Estimated by a model fitted to DFT

crystal  theory  remark  work of separation [J/m²]
ZnGeN2 (100)/tetragonal HfO2 (101) interface  estimated r2SCAN+rVV10  -  1.87
cubic ZrO2 (110)/KAgO (110) interface  estimated r2SCAN+rVV10  -  1.34
Fm-3m Mg2Ge(111) on Cmc21 ZrGeTe4(010)  estimated r2SCAN+rVV10  -  0.39
Ti (0001)/ScTaO4 (110) interface  estimated r2SCAN+rVV10  this method failed a lab check: work of separation  2.42